Surrogate-model predictions

formula & space group & case & functional & remark & result \\
\hline
HfSiO$_{4}$ & I4$_{1}$/amd & lanthanum replacing hafnium paired with the oxygen vacancy (La$_\text{Hf}$–V$_\text{O}$) & ML-hybrid DFT (HSE06) & shallow levels aren't counted & (−/2−) double acceptor level below the conduction band 0.58 eV \\
rhombohedral LiTaO$_{3}$ & R3c & interstitial iron (Fe$_\text{i}$) diffusion, net charge 0 & ML-estimated DFT (r2SCAN) & - & migration barrier 0.74 eV \\